# Estimates from a network trained on simulations

| Compound | Space group | Method | Intensity reflection coefficient at 633 nm [%] |
|---|---|---|---|
| V₁₂FeMo₂₁Pt₆ | R3̄m | ML-r2SCAN | 64.6 |